Mg2AgZn3(01-12) surface (space group R3m) / ML-r²SCAN / surface formation energy 1.03 J m⁻²